Mg3Cd2Be5Se10 [P1], P on Se's site
functional: an ML model of the study of a defect (r2SCAN+rVV10, against HSE06's band edges, with one trapped carrier's self-interaction removed)
remark: further charges may be stable
defect's formation energy in mid-gap, under the growth that favours it: 0.63 eV

GeSiSe₄ [I-4, no. 82], substitutional Sb impurity at the Se site (SbSe)
functional: an ML model of the study of a defect (r2SCAN, against HSE06's band edges, with one trapped carrier's self-interaction removed)
remark: further charges may be stable
defect's formation energy in mid-gap, under the growth that favours it: 1.50 eV

SnIn₂Te [I-42d, no. 122], substitutional Zn impurity at the In site (ZnIn)
functional: an ML model of the study of a defect (r2SCAN+rVV10, against HSE06's band edges)
remark: further charges may be stable
defect's formation energy in mid-gap, under the growth that favours it: 0.63 eV

InMn₂AgS₄ [I-42m, no. 121], vacancy on the S sublattice (VS)
functional: an ML model of the study of a defect (r2SCAN+rVV10, against HSE06's band edges)
remark: further charges may be stable
defect's formation energy in mid-gap, under the growth that favours it: 2.15 eV

SnTiCa₂Si₂O₁₀ [P-1, no. 2], substitutional N impurity at the O site (NO), in the growth regime where the defect forms most readily
functional: ML-r2SCAN with HSE06 band edges
remark: further charges may be stable
formation energy with Fermi level in mid gap: 3.00 eV

ZnAg₂SiTe₄ [I-4, no. 82], substitutional Sb impurity at the Si site (SbSi), in the growth regime where the defect forms most readily
functional: ML-r2SCAN+rVV10 with HSE06 band edges
remark: further charges may be stable
formation energy with Fermi level in mid gap: 1.01 eV

Ga₂In₃AlP₆ [R3, no. 146], P-on-In antisite (PIn), in the growth regime where the defect forms most readily
functional: ML-r2SCAN+rVV10 with HSE06 band edges
remark: further charges may be stable
formation energy with Fermi level in mid gap: 1.79 eV

YSc2N3 [P-3m1], interstitial H, in the growth that favours it most
functional: ML-r2SCAN with HSE06 band edges
remark: further charges may be stable
formation energy with Fermi level in mid gap: 0.74 eV

CrCuS2 [Pnma], interstitial Cr, in the growth that favours it most
functional: ML-r2SCAN+rVV10 with HSE06 band edges
remark: further charges may be stable
formation energy with Fermi level in mid gap: 2.49 eV

V₃ScO₉ [P2₁/m, no. 11], vanadium-on-Sc antisite, in the growth regime where the defect forms most readily
functional: ML-r2SCAN with HSE06 band edges
remark: further charges may be stable
formation energy with Fermi level in mid gap: 0.04 eV

Bi₄Ni₄Hf₃ [I-42m, no. 121], substitutional Na impurity at the Bi site (NaBi), in the growth regime where the defect forms most readily
functional: ML-r2SCAN with HSE06 band edges
remark: further charges may be stable
formation energy with Fermi level in mid gap: 3.02 eV

BiSc₃K₃Cs₇As₆ [P-1, no. 2], vacancy on the As sublattice (VAs), in the growth regime where the defect forms most readily
functional: ML-r2SCAN+rVV10 with HSE06 band edges
remark: further charges may be stable
formation energy with Fermi level in mid gap: 1.05 eV